According to ML-DFT (r2SCAN), Ca2Au2O5 [P-1, triclinic] has a low-frequency dielectric constant of 11.2.